compound; symmetry; case; functional; remark; result
Cd3Ru on amorphous HfO2; -; -; ML-r2SCAN; a learned potential made the glass; unrelaxed W_sep 0.64 J m⁻²
amorphous Hf0.53Y0.47O1.306N0.306; -; -; ML-r²SCAN+rVV10; a learned potential made the glass; density 7.53 g/cc
fcc Al(111) contact to hexagonal Sc2O2S(0001); -; -; ML-r²SCAN+rVV10 with HSE06 band edges; this method failed a lab check; Schottky barrier Φ_n 0.58 eV
Zn2I3Br3; C2, No. 5; -; ML-HSE06; -; electronic dielectric constant 3.83
amorphous SiO2–HfO2 dielectric stack incorporating a layer of B–Sn–O with cation fractions of 50% B and 50% Sn; -; -; ML-r2SCAN; "a learned potential made the glass; this method failed a lab check; the HfO2 is largely crystalline"; threshold-voltage change (ΔV_TH) -0.084 V
Ra2AuAs; Fm-3m, No. 225; -; ML-r²SCAN+rVV10; -; bulk elastic modulus 38.1 GPa
Ag2SnO2S; Cmc2_1, No. 36; V_Ag⁰ defect, under silver-rich conditions; ML-r²SCAN+rVV10; -; E_form 0.64 eV
Cu(110)/single-layer GeS; -; -; ML-r²SCAN+rVV10; -; unrelaxed work of adhesion 1.72 J m⁻²
amorphous Al51B25Pb24 oxide; -; -; ML-r²SCAN with HSE06's shift; "a learned potential made the glass; this method failed a lab check"; estimated Tauc band gap 4.17 eV
lanthanum orthoborate (LaBO3); C2/c, No. 15; (110) facet, from the bulk band edges; ML-HSE06; -; ionization potential (IP) 7.01 eV
CaAs4F12; I-43m, No. 217; (110) facet; ML-r²SCAN+rVV10; -; ionization potential (IP) 7.73 eV
Ni2Ga3 on 3C-SiC(001); -; -; ML-r²SCAN with HSE06 band edges; this method failed a lab check; Schottky barrier Φ_n 0.68 eV